V4Ga4Ge2S11O4 (I41/acd); ML-r2SCAN; Young's modulus E: 90 GPa
La3InO6 (Cmc2_1, #36), hydrogen at an interstitial site; ML-r²SCAN, against HSE06's band edges; depth of the deepest CTL from the closest band edge: 0.99 eV
ErMgIn (P-62m, #189); ML-r2SCAN; dip reflectivity R_dip: 53.2 %
MgZrAg (F-43m, #216); ML-r2SCAN; R(633 nm): 58.1 %